Output of a DFT surrogate for materials that may not exist (not first-principles results).

ML-r2SCAN+rVV10 gives Mg3CdGe3S7 (Amm2) a CBM effective mass of 0.33 mₑ. ML-r2SCAN+rVV10 gives C30H22Te6 (P-1) a CBM effective mass of 1.77 mₑ. ML-r²SCAN gives Ba2Sr3O5 (C2/m) a CBM effective mass of 0.57 mₑ. ML-r²SCAN gives GaHfSbO6 (P42nm) a CBM effective mass of 0.41 mₑ. ML-r²SCAN gives Nb2Pt3Se8 (P2_1/m) a CBM effective mass of 0.63 mₑ. ML-r²SCAN predicts that Cs4AcTa3TeO14 (P-3m1) has a CBM effective mass of 0.89 mₑ. ML-r²SCAN predicts that Nd2SeO6 (P2_12_12_1) has a CBM effective mass of 0.86 mₑ. ML-r2SCAN+rVV10 gives Eu2CuSbCl6 (Fm-3m) a CBM effective mass of 0.53 mₑ.